Note: every value here is a machine-learned estimate of the named method's result; none was calculated or measured. Some random noise has been added.

Checked the surrogate hybrid DFT (HSE06) binding energy for neutral pair from neutral constituents (positive = bound) for the Fe–Sn complex (Fe_Ge–Sn_Ge) in Ge and got 0.3 eV.
Applied to a tungsten–lithium defect pair (W(Si)–Liᵢ) in diamond cubic elemental silicon (Fd3̄m, #227), surrogate hybrid DFT (HSE06) gives the binding energy (neutral defects, energy cost of separating the pair) as 1.6 eV.
Applied to a single Se atom replacing S in the first coordination shell of an added Ta atom on top of the layer in single-layer WS2, surrogate hybrid DFT (HSE06) gives the pair binding energy (energy of the isolated neutral defects minus that of the neutral pair) as -1.0 eV.
Checked the surrogate r²SCAN+rVV10 work of separation (relaxed separated slabs minus the joined interface, per unit area, with the impurity on its preferred side) for an interface holding Cl at 5.7 atoms per nm² between Sn(100) and LiNbO3(11-20) (remark: this method failed a lab check: a work of adhesion's change between two substrates) and got 0.8 J m-2.
